ML-r2SCAN+U gives GeV3O7 in Pnma (remark: without LO-TO splitting) an ω_max(Γ) of 831 cm⁻¹. ML-r2SCAN predicts that ZrNb2O7 in Cm has an estimated band gap Eg of 2.73 eV. ML-r2SCAN predicts that a (10-2)-oriented surface of Sr3ScAl2O8 in C2/c has an ionization energy of 5.06 eV. ML-r2SCAN gives a-Al2O3 with a crystalline Sr3Ti overlayer (remark: a learned potential made the glass; this method failed a lab check) an effective work function (EWF) of 3.20 eV. ML-r2SCAN+rVV10 with HSE06 band edges gives PrMg2(100) deposited on CaSb2O6(10-12) (remark: this method failed a lab check; 4f levels left out) an electron barrier height of -0.02 eV. ML-r2SCAN+rVV10 predicts that ZnVO(SeO3)2 in P21/c has a hole eff. mass of 14.4 m0. ML-r2SCAN predicts that Y4Ta4Al2Ga4B3 in Pmmn has a ρ(300 K) of 83 uOhm cm. ML-r2SCAN+rVV10 gives a-Sn0.64Al0.24In0.12O1.82 (remark: a learned potential made the glass) a volumetric mass density of 6.04 g cm⁻³. ML-r2SCAN+rVV10, quasi-harmonic to first order predicts that Ta3TeS3 in P63/m has an average linear CTE at room temperature (r2SCAN) of 7.9 ×10⁻⁶ K⁻¹. ML-r2SCAN predicts that a-HfSiO4 with a largely disordered Sc3Ba overlayer, with 4.5 O/nm² at the interface (remark: a learned potential made the glass; this method failed a lab check) has an effective work function (EWF) of 3.55 eV. ML-r2SCAN predicts that Ba2Ra3Mg10As10 in P-1 (temperature: 300) has an average LTC at room temperature excluding isotope scattering, from r2SCAN Boltzmann transport calculations of 1.33 W/m-K. an ML model of a learned potential gives amorphous Si39Y31Ta30 oxide a volumetric mass density of 4.91 g cm⁻³. ML-r2SCAN gives Ba2RhSbN in P63mc (remark: without LO-TO splitting) an ω_max(Γ) of 727 cm⁻¹. ML-r2SCAN+rVV10 gives a-Hf0.52Ti0.37Nb0.11O2.055 (remark: a learned potential made the glass) a modulus of elasticity of 131 GPa. ML-r2SCAN predicts that Li3La2V4O12 in P42/mmc has a shear modulus μ of 105 GPa. ML-r2SCAN with HSE06 band edges gives F_O in Ba3Y2O6 in I4/mmm (remark: further charges may be stable) a (0/1-) thermodynamic transition level above the valence band edge of 3.97 eV. ML-r2SCAN predicts that a-HfSiO4 with a HfLa overlayer, with 2 O/nm² at the interface (remark: a learned potential made the glass; this method failed a lab check) has an effective work function (EWF) of 3.67 eV. ML-r2SCAN+rVV10 with HSE06 band edges gives P4/mmm NbRu(101) on Pna21 MgSiN2(010) (remark: this method failed a lab check) an electron barrier height of 2.73 eV. ML-r2SCAN+rVV10 gives Si6H18BrN2Cl in P-31c a hole eff. mass of 5.8 m0. ML-r2SCAN+D4 predicts that Ca4SeS3O16 in P4/mmm has a static dielectric constant ε0 of 8.2. ML-r2SCAN predicts that a (101)-oriented surface of Zr10MnSb5 in I422 has a workfunction of 3.66 eV. ML-r2SCAN+rVV10 predicts that Fm-3m Cu(111) on I4/mmm CaO2(001) (remark: this method failed a lab check) has a work of separation of 2.41 J/m^2. ML-r2SCAN gives a RhSi/AlGaSb2(110) stack a γ_int of 0.78 J/m^2. ML-HSE06 gives ordered InSb0.5P0.5 in R3m an estimated band gap Eg of 0.18 eV.